* CuGaO2 in R-3m, N incorporated on the O sublattice (NO), in the growth that favours it most: ML-r²SCAN with HSE06 band edges (remark: further charges may be stable) formation energy with Fermi level in mid gap 3.1 eV
* Cs3Y(PO4)2 in P2_1, interstitial H atom (H_i), in the growth that favours it most: ML-r²SCAN with HSE06 band edges (remark: further charges may be stable) formation energy with Fermi level in mid gap 1.1 eV
* BeGaSbSe in R3m, In on Be's site, in the growth that favours it most: ML-r²SCAN+rVV10 with HSE06 band edges (remark: further charges may be stable) formation energy with Fermi level in mid gap 1.0 eV
* SrAl4O7 in C2/c, Ag on Al's site: an ML model of the study of a defect (r²SCAN, against HSE06's band edges) (remark: further charges may be stable) defect's formation energy in mid-gap, under the growth that favours it 2.4 eV
* Bi2Te3 in C2/m, Sn incorporated on the Te sublattice (SnTe), in the growth that favours it most: ML-r²SCAN+rVV10 with HSE06 band edges (remark: further charges may be stable) formation energy with Fermi level in mid gap 1.1 eV
* ZrTa2O7 in C2/c, interstitial Ni atom (Ni_i): an ML model of the study of a defect (r²SCAN, against HSE06's band edges) (remark: further charges may be stable) defect's formation energy in mid-gap, under the growth that favours it -0.5 eV
* ordered Mg0.75Zn0.25S in Pmn2_1, Au incorporated on the Zn sublattice (AuZn): an ML model of the study of a defect (r²SCAN, against HSE06's band edges, with one trapped carrier's self-interaction removed) (remark: further charges may be stable) defect's formation energy in mid-gap, under the growth that favours it 1.0 eV
* Ag2Ga2TeSe3 in C2, Mg incorporated on the Ga sublattice (MgGa), in the growth that favours it most: ML-r²SCAN+rVV10 with HSE06 band edges (remark: further charges may be stable) formation energy with Fermi level in mid gap 0.6 eV
* Na2Sn(SH)6 in R-3, S vacancy (VS), in the growth that favours it most: ML-r²SCAN with HSE06 band edges (remark: further charges may be stable) formation energy with Fermi level in mid gap 1.3 eV
* MgZn2Se2S in Cmc21, Fe on Zn's site, in the growth that favours it most: ML-r²SCAN+rVV10 with HSE06 band edges (remark: further charges may be stable) formation energy with Fermi level in mid gap 0.2 eV
* Cu2MgGeTe4 in I-42m, Cu vacancy (VCu), in the growth that favours it most: ML-r²SCAN+rVV10 with HSE06 band edges (remark: further charges may be stable) formation energy with Fermi level in mid gap 0.1 eV
* Mg3V2O8 in R-3m, Al on Mg's site, in the growth that favours it most: ML-r²SCAN with HSE06 band edges (remark: further charges may be stable) formation energy with Fermi level in mid gap 0.0 eV
* Ag2CdSiTeSe3 in Cm, interstitial F: an ML model of the study of a defect (r²SCAN+rVV10, against HSE06's band edges) (remark: further charges may be stable) defect's formation energy in mid-gap, under the growth that favours it 1.0 eV
* Ca3Ga2P4 in C2/c, Ca antisite on the Ga site (CaGa), in the growth that favours it most: ML-r²SCAN with HSE06 band edges (remark: further charges may be stable) formation energy with Fermi level in mid gap 1.2 eV
* Ga4PAs3 in P-43m, interstitial As, in the growth that favours it most: ML-r²SCAN+rVV10 with HSE06 band edges (remark: further charges may be stable) formation energy with Fermi level in mid gap 3.7 eV
* Ba5Ta4O15 in P-3m1, F incorporated on the O sublattice (FO), in the growth that favours it most: ML-r²SCAN with HSE06 band edges (remark: further charges may be stable) formation energy with Fermi level in mid gap -1.3 eV